Estimated by a model fitted to DFT

Q: What does surrogate HSE give for the complex formed by a copper interstitial and a substitutional iron impurity at the hafnium site in monoclinic HfO2 in P21/c, No. 14?
A: The association energy (energy cost of separating the pair) for Fe_Hf (q = -2) + Cu_i (q = +1) -> (Fe_Hf-Cu_i) (q = -1) is 1.29 eV.